# Properties predicted by machine learning for real and hypothetical materials (not first-principles results)

When glassy La0.6Y0.4O1.5 is calculated with ML-r2SCAN with HSE06's shift (remark: a learned potential made the glass; this method failed a lab check), the predicted E_Tauc is 5.00 eV.

When glassy As0.07Sb0.14Te0.79 is calculated with an ML model of a learned potential, the mass density (ρ) is 5.95 g/cm³.

When indium vacancy diffusion in Ho2Ni2In [P4/mbm] (path: the easiest) is calculated with ML-r2SCAN on a learned potential's paths, the activation energy for migration is 1.29 eV.

When glassy Si0.72Zn0.16B0.12O1.78 is calculated with ML-r2SCAN with HSE06's shift (remark: a learned potential made the glass; this method failed a lab check), the predicted E_Tauc is 5.56 eV.

We ran ML-r²SCAN on Ca2Be4Zn3N6 [P4mm] and found that its isotopically pure average lattice thermal conductivity at 300 K (r2SCAN, BTE) is 6.2 W m⁻¹ K⁻¹.

When Co on Ga's site in GaAl2P3 [Cc] (in the growth that favours it most) is calculated with ML-r2SCAN with HSE06 band edges (remark: further charges may be stable), the defect formation energy E^f for a mid-gap Fermi level is 1.50 eV.

We ran ML-r²SCAN on the (110) surface of Fe2Mg2O5 [Cmc21] and found that its surface energy per unit area is 1.21 J m⁻².

When Hf5Ga6 [Cmmm] is calculated with ML-r²SCAN, the Drude plasma energy ħΩ_p is 3.65 eV.